Machine-learning estimates, not calculations

compound  theory  work of separation (WoS) [J/m2]
Pt(110) (Fm-3m) with an Au(100) (Fm-3m) overlayer  ML-predicted r2SCAN+rVV10  3.09